Read every value below as a machine-learned estimate of what the stated method would give, not as a calculation or measurement. Some random noise has been added.

Turning to an interstitial Ru atom sitting between the amorphous Y2Zr2O7 film and the Si3Ge (001) surface (remark: an idealized interface; a learned potential made the glass), the estimated DFT-r2SCAN segregation energy per atom (most stable interface position minus a position inside the semiconductor) amounts to 0.0 eV.
With the estimated DFT-r2SCAN functional, the segregation energy (negative when the best interface site is more stable than a site inside the semiconductor) for the C_Si substitutional defect at an interface site in the Zr3In/Si (100) stack (remark: an idealized interface) works out to about -1.1 eV.
This section concerns the amorphous Sc2O3/Si3Ge (001) heterointerface hosting one C atom in place of a host Si atom (remark: an idealized interface; a learned potential made the glass), whose best-site segregation energy (interface minus semiconductor interior) in estimated DFT-r2SCAN is -1.13 eV.
The minimum segregation energy (interface minus semiconductor interior, at the most favourable site) obtained with estimated DFT-r2SCAN for interstitial Zn at the interface that Si (100) forms with Ti3Sb (remark: an idealized interface) is -1.0 eV.
Estimated DFT-r2SCAN puts the solute segregation energy (energy with the dopant at its preferred interface site less that with it in the semiconductor) for one C atom in an interstitial position sitting between the RhSi film and the Ge (110) surface (remark: an idealized interface) at -2.02 eV.
[estimated DFT-r2SCAN] The segregation energy (energy change on moving the dopant from inside the semiconductor to its most stable interface site) for an extra B atom between lattice sites at the Si (111) face beneath a layer of YGe (remark: an idealized interface) is -3.0 eV.
Note on interstitial Nb at the plane of contact between Ir and Si (100) (remark: an idealized interface): solute segregation energy (energy with the dopant at its preferred interface site less that with it in the semiconductor) with estimated DFT-r2SCAN is about -2.6 eV.
Estimated DFT-r2SCAN | a single S interstitial at the plane of contact between ZrGe and Si (111) (remark: an idealized interface) | segregation energy per dopant atom | about -2.22 eV
Property: segregation energy per atom (most stable interface position minus a position inside the semiconductor); system: substitutional Zn located at the Si (111)/ReSi (relaxed from COD 4124670) boundary (remark: an idealized interface); estimated DFT-r2SCAN value: -1.6 eV.
The best-site segregation energy (interface minus semiconductor interior) that estimated DFT-r2SCAN assigns to a substitutional As atom at the boundary between Ge (111) and a film of TiC (remark: an idealized interface) is about -1.30 eV.
